- ReW2TaAs in No. 129: ML-r²SCAN shear modulus μ 91 GPa
- MgCu2GeSe4 in No. 115: ML-r²SCAN shear modulus μ 24.3 GPa